formula; space group; case; functional; remark; result
potassium cadmium trichloride; No. 62; -; ML-r2SCAN+rVV10; -; estimated band gap Eg 4.23 eV
LaMg₃(110) (Fm3̄m)/Cs₂S₃(110) (Cmc2₁) stack; -; -; ML-r2SCAN+rVV10 with HSE06 band edges; this method failed a lab check; n-type Schottky barrier height 1.12 eV
NiSnO3; R-3; (0001) surface; an ML model of the study of adsorption in HSE06+D4 (starting from r2SCAN's structures); -; HSE06-D4 adsorption energy of OH 1.47 eV
Pt₄YBa₃; No. 194; -; ML-r²SCAN; -; bulk elastic modulus 57 GPa
Pt₃Dy₂Ge₅; No. 72; -; ML-r²SCAN; 4f levels left out; estimated band gap Eg 0.00 eV
Mo₃Ca₂Sr₄O₉F₁₂; No. 9; -; ML-r²SCAN; -; bulk elastic modulus 69 GPa
Ba4Pa2InFeO12; P21/m; -; ML-r2SCAN0; -; εs 24.0
triiron aluminide; No. 223; (100) surface plane; ML-r²SCAN; -; surface energy σ 2.21 J m-2
CdS(0001̄) contacted by Zr₂Si; -; -; ML-r2SCAN with HSE06 band edges; this method failed a lab check; n-type Schottky barrier height 0.31 eV
Al₃Sc(111)–paratellurite-type TeO₂(101) interface; -; -; ML-r2SCAN+rVV10; this method failed a lab check; W_sep 2.84 J m-2
amorphous boron aluminum silicon phosphorus oxide (B₀.₇₂Al₀.₁₄Si₀.₀₈P₀.₀₆O₁.₆); -; -; ML-r2SCAN+rVV10; a learned potential made the glass; energy of formation ΔEf -2.63 eV/atom
Ru₂Tb₅KO₁₃; No. 166; at 300 kelvin; ML-r²SCAN; -; lattice thermal conductivity κl in the absence of isotopic disorder 2.73 W/(m·K)
Al₃Na₄Si₃O₁₂Br; No. 218; -; ML-r²SCAN; -; bulk elastic modulus 62 GPa
BaP₁₀; No. 36; point defect Ge_P; ML-HSE; further charges may be stable; (+/0) level relative to the valence band maximum 0.58 eV
Nb₃Na₆Ba₂Se₇S₅; No. 191; -; ML-r²SCAN; without LO-TO splitting; top zone-centre optical mode 415 1/cm
GaFeV₆; No. 200; (110) surface plane; ML-RPBE; -; energy of adsorption of CO (GGA-RPBE) -2.36 eV